Learned estimates of DFT results for possibly hypothetical materials (not calculations):

Er2Pt on AlN(0001) / ML-r2SCAN / γ_int: 1.3 J m-2
PaFeBi (100) (No. 216), from the bulk band edges / ML-HSE06 / E_vac − E_VBM: 4.0 eV
PbHf₀.₂₅Ti₀.₇₅O₃–AgTaO₃ heterointerface (substrate: LaGaO₃(001)) / an ML model of a dielectric-dependent hybrid + SOC (remark: this method failed a lab check) / valence band lineup (PbHf₀.₂₅Ti₀.₇₅O₃ measured from AgTaO₃): 0.5 eV
Y9Ru4Re23 (P31m), (0001) surface / ML-r2SCAN / specific surface energy: 2.4 J m-2